# Approximate values from a learned model for real and hypothetical materials (not simulated directly)

1. Mg-Pt-Au compound Mg2Pt3Au2 (space group #12): ML-r2SCAN inverse volume compressibility 151 GPa
2. Ca6Ta2O11 (calcium tantalum oxide) (space group #1): ML-r2SCAN inverse volume compressibility 120 GPa
3. Sc-Au-Cu-In compound Sc3AuCu2In3 (space group #189): ML-r2SCAN inverse volume compressibility 96 GPa
4. Hf-La-Ni compound HfLa3Ni8 (space group #164): ML-r2SCAN inverse volume compressibility 107 GPa
5. Y-Ni-Ag compound Y5Ni2Ag (space group #140): ML-r2SCAN inverse volume compressibility 59 GPa
6. Sm3AsC (space group #221): ML-r2SCAN inverse volume compressibility 87 GPa
7. SrZnF5 (strontium zinc fluoride) (space group #15): ML-r2SCAN inverse volume compressibility 55 GPa
8. Sr5Au4Al (space group P4/mmm): ML-r2SCAN inverse volume compressibility 40 GPa